Predictions of a model fitted to DFT for real and hypothetical materials (not simulated directly)

## Sr₉Al₄BW₃N₁₇(0 0 1) surface (space group P1̄, triclinic), from the bulk band edges
ML-DFT-HSE06 results
ionization energy: 4.19 eV

## Sr₂YNbO₆ (strontium yttrium niobate) (space group C2, monoclinic), (1 1 3) face, from the bulk band edges
ML-DFT-HSE06 results
ionization energy: 6.94 eV

## Y₂V₄O₁₃ (yttrium vanadium oxide) (space group C222₁, orthorhombic), (0 1 0) face, from the bulk band edges
ML-DFT-r2SCAN results
ionization energy: 9.02 eV

## AgBS₂(1 1 2) surface (space group I4̄2d, tetragonal), from the bulk band edges
ML-DFT-HSE06 results
ionization energy: 6.34 eV